Estimates for ideal, clean interfaces

Task: estimate the ML-predicted r²SCAN+rVV10 result for I4/mcm Co2B(101) on P63/mmc LiO(10-10) (remark: this method failed a lab check: work of separation).
Answer: separation work 1 J/m2

Q: What does ML-predicted r²SCAN+rVV10 give for a film of cubic LaPt2(111) on rhombohedral HgIn(01-12)?
A: The separation work is 2.25 J/m2.

Q: What does ML-predicted r²SCAN+rVV10 give for Fddd Ag2SO4(001) on P-3m1 Pd3P2S8(0001)?
A: The separation work is 0.33 J/m2.

Task: estimate the ML-predicted r²SCAN+rVV10 result for a film of cubic ScSe(100) on orthorhombic perovskite KNbO3(100) (remark: this method failed a lab check: work of separation).
Answer: separation work 0.69 J/m2

Task: estimate the ML-predicted r²SCAN+rVV10 result for a film of hexagonal Be(0001) on cubic TiPtSn(100) (remark: this method failed a lab check: work of separation).
Answer: separation work 2.47 J/m2

Q: What does ML-predicted r²SCAN+rVV10 give for a film of orthorhombic NiGe(101) on orthorhombic RbO(011) (remark: this method failed a lab check: work of separation)?
A: The separation work is 0.59 J/m2.

Q: What does ML-predicted r²SCAN+rVV10 give for a film of tetragonal Si3Ge(112) [diamond structure (110)] on tetragonal BaTiO3(110)?
A: The separation work is 1.81 J/m2.

Q: What does ML-predicted r²SCAN+rVV10 give for Pm-3n V3Sb(100) on P42/mnm MnF2(100) (remark: this method failed a lab check: work of separation)?
A: The separation work is 1.77 J/m2.

Q: What does ML-predicted r²SCAN+rVV10 give for a film of tetragonal NbAs(001) on hexagonal HfB2(11-20)?
A: The separation work is 4.64 J/m2.

Q: What does ML-predicted r²SCAN+rVV10 give for Fm-3m TbAs(100) on F-43m ZnTe(110) (remark: this method failed a lab check: work of separation)?
A: The separation work is 0.63 J/m2.

Q: What does ML-predicted r²SCAN+rVV10 give for a film of cubic Co2MnSi(111) on orthorhombic La3TaO7(110) (remark: this method failed a lab check: work of separation)?
A: The separation work is 1.89 J/m2.

Q: What does ML-predicted r²SCAN+rVV10 give for Pm-3n V3Sn(100) on Fd-3m ScNi2(100)?
A: The separation work is 4.8 J/m2.

Q: What does ML-predicted r²SCAN+rVV10 give for a film of fcc Cu(110) on rhombohedral La2GeI2(0001) (remark: this method failed a lab check: work of separation)?
A: The separation work is 0.55 J/m2.

Q: What does ML-predicted r²SCAN+rVV10 give for a film of sulvanite-type Cu3VSe4(100) on cubic C(100)?
A: The separation work is 1.35 J/m2.

Task: estimate the ML-predicted r²SCAN+rVV10 result for Sr-terminated SrZrO3(010) (orthorhombic perovskite structure) with a Pd(111) overlayer (remark: this method failed a lab check: a work of adhesion's change between two substrates).
Answer: ideal work of separation (W_sep) 1.21 J/m2

Task: estimate the ML-predicted r²SCAN+rVV10 result for Im-3m V(110) on I-42d AgAlTe2(103) (remark: this method failed a lab check: work of separation).
Answer: separation work 2.37 J/m2

Task: estimate the ML-predicted r²SCAN+rVV10 result for Pb-terminated PbTiO3(100) (tetragonal perovskite structure) with a Mo(110) overlayer (remark: this method failed a lab check: a work of adhesion's change between two substrates).
Answer: ideal work of separation (W_sep) 1.18 J/m2

Q: What does ML-predicted r²SCAN+rVV10 give for a film of orthorhombic NbB(001) on TiSi2(001) (Cmcm)?
A: The separation work is 3.28 J/m2.

Task: estimate the ML-predicted r²SCAN+rVV10 result for a film of cubic Co2MnSi(111) on monoclinic Y2Si2O7(110) (remark: this method failed a lab check: work of separation).
Answer: separation work 1.53 J/m2

Q: What does ML-predicted r²SCAN+rVV10 give for a film of ε-Ni3N(11-21) on tetragonal CuAu(101)?
A: The separation work is 3.09 J/m2.

Task: estimate the ML-predicted r²SCAN+rVV10 result for a film of tetragonal GeO2(110) on orthorhombic Pb2OClF(001).
Answer: separation work 0.96 J/m2

Task: estimate the ML-predicted r²SCAN+rVV10 result for a film of hexagonal WC(10-11) on cubic ZnTe(111)A (remark: this method failed a lab check: work of separation).
Answer: separation work 1.73 J/m2

Q: What does ML-predicted r²SCAN+rVV10 give for a film of MgCu2-type ScNi2(110) on orthorhombic Ag2SeO4(011) (remark: this method failed a lab check: work of separation)?
A: The separation work is 3.17 J/m2.

Q: What does ML-predicted r²SCAN+rVV10 give for a film of rhombohedral Bi2Se3(0001) on orthorhombic LaFeO3(110)?
A: The separation work is 0.3 J/m2.